A fitted model's guesses for known or invented materials (not calculations)

| Crystal | Symmetry | Theory | abs(d_h) [pC/N] |
|---|---|---|---|
| AlFeZn3O6 | R3m, #160 | ML-r2SCAN | 0.33 |
| ordered Mg0.75Cd0.25Te | Cm, #8 | ML-r2SCAN | 0.28 |
| B2GaO3N | I-4m2, #119 | ML-r2SCAN | 0.00 |
| Al2Cd3O6 | R3, #146 | ML-r2SCAN | 2.10 |
| Fe4MnMgTe8 | I-4, #82 | ML-r²SCAN+rVV10 and r²SCAN | 0.00 |
| PtLaSbO6 | P312, #149 | ML-PBEsol+U | 0.00 |
| strontium zinc oxide (SrZnO2) | Pna2_1, #33 | ML-r2SCAN | 6.35 |
| ScYGe2O7 | C2, #5 | ML-r2SCAN | 1.76 |
| CN | P-6m2, #187 | ML-r²SCAN+rVV10 and r²SCAN | 0.00 |
| BaCaZnAs2 | Cmc21 | ML-r²SCAN+rVV10 and r²SCAN | 6.05 |
| BaAu2SnSe3S | P1 | ML-r²SCAN+rVV10 and r²SCAN | 1.67 |
| GaInBa3O6 | R3m, #160 | ML-r2SCAN | 0.99 |
| SnLi3Sb3Te7 | R3, #146 | ML-r2SCAN | 12.32 |
| palladium sulfide (PdS) | C2, #5 | ML-r²SCAN+rVV10 and r²SCAN | 1.52 |
| Al2Gd6GeS14 | P3, #143 | ML-r2SCAN | 8.97 |
| LiNbMoO6 | P212121 | ML-r2SCAN | 0.00 |
| TlLiHNO3 | C2, #5 | ML-r²SCAN+rVV10 and r²SCAN | 0.98 |
| Ga7YN8 | Cm, #8 | ML-r2SCAN | 0.44 |
| BaZr5Te3PbO9 | Pna21 | ML-r2SCAN | 4.55 |
| Mn4MgK3Sb2O12 | R3, #146 | ML-r²SCAN+U and HSE06 | 0.70 |
| Sn2FeIn6S14 | P3, #143 | ML-r²SCAN and HSE06 | 4.30 |
| Ca4Fe3CoS10 | P21 | ML-r²SCAN and PBEsol+U | 2.92 |
| Lu4SiO4 | Cc, #9 | ML-r²SCAN+rVV10 and r²SCAN | 2.68 |
| FeY6Ge2S14 | P3, #143 | ML-r²SCAN and HSE06 | 16.13 |
| gallium phosphate (GaPO4) | I-4, #82 | ML-r2SCAN | 0.00 |
| Pb10Ni2Zr3O25 | Pc, #7 | ML-r²SCAN+rVV10 and r²SCAN | 4.78 |
| NbAu2CsS4 | Ama2, #40 | ML-r2SCAN | 1.62 |
| Mg6ZnCd2Te4Se5 | I-42m | ML-r2SCAN | 0.00 |
| TlLiHAsO3 | C2, #5 | ML-r²SCAN+rVV10 and r²SCAN | 1.60 |
| LaSrPS | R3m, #160 | ML-r²SCAN+rVV10 and r²SCAN | 0.51 |
| MoCuThCs3S7 | Cm, #8 | ML-r2SCAN | 2.44 |
| YNaSe2 | P212121 | ML-r2SCAN | 0.02 |